These calculated values have been blurred a little, so none is exact

formula	symmetry	case	method	remark	result
α-aluminium oxide	-	V_{Al}-V_{O} complex	approximate HSE	v_Al can rearrange into a lower defect	binding energy (positive if they attract) (v_Al(-1) + v_O(+2) → v_Al–v_O(+1)) 2.55 eV
HfO2	Pca21	Si on Hf's site	approximate HSE	-	transition level above valence band (+1/0) 0.65 eV
ordered Hf0.5Zr0.5O2	Pc	Ga_{Hf}-V_{O} complex, ordered alloy structure	approximate HSE	-	transition level above valence band (-2/-3) 5.49 eV
3C-carborundum	F-43m	migration of the Al_{Si}–V_{Si} pair, doubly negative, unpaired electrons: 3	approximate r²SCAN	The lowest form has the vacancy as far from the guest as the definition allows, so they may repel, and be kept together only by the definition; If the spin changes on the way, to 1 unpaired electrons, the barrier in r2SCAN could be as low as 3.68 eV; If the spin changes on the way, to 1 unpaired electrons, the barrier in HSE06 could be as low as 3.61 eV	migration barrier (in all three dimensions) 4.4 eV
wurtzite gallium(III) nitride	-	Li_{Ga}-O_{N} complex	approximate HSE	-	binding energy (positive if they attract) (Li_Ga(-2) + O_N(+1) → Li_Ga–O_N(-1)) 1.58 eV